Machine-learning estimates, not calculations

compound; theory; remark; result
Pm-3m TiRu(111) on Ibam Ba2ZnSb2(010); ML-r2SCAN+rVV10; this method failed a lab check: work of separation; work per unit area to separate the interface into two free surfaces 1.83 J m-2
Mg(0001) on Si3N4(0001) (β-silicon nitride structure); ML-r2SCAN+rVV10; this method failed its lab check; reversible work per unit area to separate the interface into two free surfaces 1.86 J m-2